Values estimated by a neural network for known or invented materials:

We ran ML-r²SCAN with HSE06 band edges on the 6H-SiC(0001)/V3Pd interface (remark: this method failed a lab check) and found that its electron Schottky barrier is 0.7 eV.
When the GaN(000-1)/Ti2Pd3 interface is calculated with ML-r²SCAN with HSE06 band edges (remark: this method failed a lab check), the electron Schottky barrier is 0.8 eV.
We ran ML-r²SCAN+rVV10 on Nb3Al3Se5SF12 (Fdd2, orthorhombic) and found that its predicted band gap is 1.3 eV.
When a-Hf37Ge26Se37 (at.%) is calculated with ML-r²SCAN+rVV10 (remark: a learned potential made the glass), the modulus of elasticity is 71 GPa.
When crystalline WZrN2 on amorphous ZrO2 is calculated with ML-r²SCAN (remark: a learned potential made the glass; this method failed a lab check), the effective workfunction Φ_eff is 4.2 eV.
When C6H16F2N4O2 (P1, triclinic) is calculated with ML-r²SCAN+rVV10, the mh is 11 m0.
We ran ML-HSE06 on LiZn(SO4)F (C2/c, monoclinic) and found that its predicted band gap is 6.9 eV.
When I4/mmm Bi2O2Te(103) on R-3m GaGeTe(0001) is calculated with ML-r²SCAN+rVV10 with HSE06 band edges, the valence band offset Ev(Bi2O2Te) − Ev(GaGeTe) is 0.1 eV.
We ran ML-HSE06 on CsLa2LiSe4 (P31m, trigonal) and found that its predicted band gap is 2.8 eV.
We ran ML-r²SCAN on Y2Co3SiNi2Pt8 (P1, triclinic) and found that its plasma frequency is 2.8 eV.
When Ti3Ni (Pm-3n, cubic) is calculated with ML-r²SCAN (remark: without LO-TO splitting), the highest phonon wavenumber at q = 0 (without LO–TO splitting) is 301 cm-1.
When the Zr-ended SrZrO3(101) (orthorhombic perovskite type)/Cd(0001) interface is calculated with ML-r²SCAN+rVV10 with HSE06 band edges, the electron Schottky barrier is 1.8 eV.
When Ni2As2Se5 (Cm) is calculated with ML-r²SCAN+rVV10, the formation energy is -0.2 eV per atom.
When F incorporated on the S sublattice in BS2 (P21/c, monoclinic) is calculated with ML-HSE06 (remark: further charges may be stable), the (-/0) defect level above the top of the valence band is 1.7 eV.
We ran ML-r²SCAN+rVV10 on the (100) surface of NaGe (P21/c) and found that its VBM depth below vacuum is 3.2 eV.
When AlGeSe3 (R-3, rhombohedral) is calculated with ML-rev-vdW-DF2, the formation energy is -0.5 eV per atom.